# Approximate values from a learned model for known or invented materials (not simulated directly)

Al₃GaCo₄F₂₀ (Immm) was studied in ML-r²SCAN+U (remark: without LO-TO splitting), where its highest optical phonon frequency at Γ equals 715 cm⁻¹.
A single As ↔ Sb site swap in Ca₃Y₂Sb₅As (C2/m) (charge: 0) was studied in ML-r²SCAN+rVV10, where its swap energy ΔE_swap for two nearby atoms equals 0.05 eV.
Within ML-r²SCAN+rVV10, a neutral Ge vacancy in Cs3AgGe4 (Pmmn) (Ge-rich) is found to have a formation enthalpy of 1.57 eV.
Within ML-DFT (r2SCAN), the (0 0 1) surface of dilead molybdate (Pb₂MoO₅) (C2/m) is found to have an E_vac − E_VBM of 6.89 eV.
a-Si₀.₇₇Mg₀.₂₃O₁.₃₀₉N₀.₃₀₇ was studied in an ML model of a learned potential, where its mass density equals 2.54 g/cm^3.
A single Zr ↔ P site swap in Zr₂Ni₂P₃ (C2/m) (charge: 0) was studied in ML-DFT (r2SCAN), where its swap energy ΔE_swap for two nearby atoms equals 4.64 eV.
K3Rb2TlF6 (Pc) was studied in ML-hybrid DFT (HSE06), where its estimated bandgap equals 5.59 eV.
Within ML-r²SCAN+rVV10 with HSE06 band edges, R3m InSe(0001) on Cmce Ba2PdF6(100), fit 2 is found to have a valence band lineup (film measured from the substrate) of 1.85 eV.
Within an ML model of the study of a defect (r²SCAN+rVV10, against HSE06's band edges), a Hᵢ center in arsenic tritelluride (As₂Te₃) (R-3m) (remark: further charges may be stable) is found to have a defect formation energy for a midgap Fermi level, minimized over the allowed atomic chemical potentials of 1.48 eV.
the BaZrO₃–La₀.₅Y₀.₅LuO₃ heterointerface on a (001) PbZr₀.₅Sn₀.₅O₃ substrate was studied in an ML model of a dielectric-dependent hybrid+SOC (remark: this method failed a lab check), where its conduction band lineup (second layer measured from the first layer) equals 2.01 eV.
BaSrCrSnO₆ (F-43m) was studied in ML-r²SCAN+U, where its hole effective mass mh* equals 3.4 m0.
Within ML-DFT (r2SCAN), Ca₃ZnCd₇Te₁₁ (P1) is found to have a CBM effective mass of 0.195 m0.
Within an ML model of a dielectric-dependent hybrid+SOC, the BaZr₀.₂₅Ti₀.₇₅O₃–SrZr₀.₇₅Hf₀.₂₅O₃ heterointerface on a (001) SrHfO₃ substrate (remark: this method failed a lab check) is found to have a conduction band lineup (second layer measured from the first layer) of 2.02 eV.
Within ML-r²SCAN+rVV10, amorphous Ta54Ba25Hf21 oxide (remark: a learned potential made the glass) is found to have a Young's modulus (Y) of 77 GPa.
amorphous 67SiO₂·23.1TiO₂·9.9Y₂O₃ was studied in ML-r²SCAN+rVV10 (remark: a learned potential made the glass), where its formation energy equals -3.20 eV/atom.
Na₄Li₆Pb₅I₂₀ (Cmmm) was studied in ML-DD-r²SCANH with spin-orbit coupling, where its estimated bandgap equals 3.30 eV.